Machine-learning estimates, not calculations

* polar orthorhombic HfO2, Fe_Hf-Lu_Hf pair: ML-predicted HSE06 energy gain upon Fe_Hf(+1) + Lu_Hf(+1) → Fe_Hf–Lu_Hf(+2) 0.21 eV